ML-r²SCAN predicts that Mg2BeMoO6 (P-1) has a static dielectric constant ε0 of 13.